Output of a DFT surrogate for possibly hypothetical materials

Calculations on C9H3N3 in P21 with ML-HSE yield an estimated band-gap energy of 3.56 eV. With ML-r2SCAN+U, we obtain for a neutral vacancy on the O sublattice (V_{O}) in Co3Sc4(PO4)6 in P-1, no. 2 (O-rich growth conditions) a ΔE_f of 4.78 eV. With ML-HSE, we obtain for CaBeF4 in I4_1/amd, no. 141 an estimated band-gap energy of 10.05 eV. With ML-r2SCAN+rVV10, we obtain for Pm(0001) [P6_3/mmc] on top of BeSiN2(010) [Pna2_1] (remark: this method failed a lab check) a work of interfacial separation of 2.73 J m-2. Calculations on a neutral O vacancy in La3Al5O12 in Ia-3d (O-rich) with ML-r²SCAN yield a ΔE_f of 6.81 eV. With ML-r²SCAN, we obtain for the (10-1) face of Ga2ZrO5 in P2_1/c, no. 14 a surface energy γ of 1.01 J m-2. Calculations on antisite S on the N sublattice (S_{N}) in Ba(SCN)2 in C2/c, no. 15 with ML-DD-RSH-CAM (remark: further charges may be stable) yield a (0/+1) defect level above the top of the valence band of 3.27 eV. With ML-r2SCAN+rVV10 with HSE06 band edges, we obtain for Sr2NI(10-14) [R-3m] on top of CaZrO3(010) [Pnma] a valence band offset (Sr2NI relative to CaZrO3) of 2.01 eV.